Estimated by a model fitted to DFT

Within ML-estimated r²SCAN+rVV10, a V2C(010)/CaWO4(101) junction (remark: this method failed a lab check: work of separation) is found to have a separation work of 1.68 J/m^2. a Cr(100)/Ba2SnO4(001) junction was studied in ML-estimated r²SCAN+rVV10 (remark: this method failed a lab check: work of separation), where its separation work equals 0.94 J/m^2.